{"compound": "amorphous W44Se52In4", "method": "ML-r²SCAN+rVV10", "remark": "a learned potential made the glass", "density [g/cc]": 9.65}
{"compound": "a-W₆₀Ni₂₂Ir₇P₁₁ (at.%)", "method": "ML-r²SCAN", "remark": "a learned potential made the glass", "density [g/cc]": 16.08}